Bi₂GaS₄ (R-3m), (10-14)-oriented surface | ML-r²SCAN+rVV10 | surface energy σ 0.2 J/m^2
Ba2Zn(PO4)2 (P21/c), (102) surface | ML-r²SCAN | surface energy σ 0.6 J/m^2
Ru₆Sr₄Se₁₅S₅ (P4/m), (001)-oriented surface | ML-r²SCAN+rVV10 | surface energy σ 0.7 J/m^2
Co₂UB₂ (I4/mmm), (101)-oriented surface | ML-r²SCAN | surface energy σ 2.7 J/m^2
Ni₃Co₃C (P-31m), (0001)-oriented surface | ML-r²SCAN | surface energy σ 1.9 J/m^2
InZnAsS (R3m), (11-20)-oriented surface | ML-r²SCAN+rVV10 | surface energy σ 0.6 J/m^2
MgS (magnesium sulfide) (P3₁21), (11-20)-oriented surface | ML-r²SCAN | surface energy σ 0.6 J/m^2
ZnCo₃Zr₈ (C222), (131)-oriented surface | ML-r²SCAN | surface energy σ 1.8 J/m^2